Approximate values from a learned model (not first-principles results)

R-3m CdCN2(01-12) on P3121 GeO2(10-10) was studied in ML-r2SCAN+rVV10 (remark: this method failed a lab check), where its work of separation equals 1.52 J/m².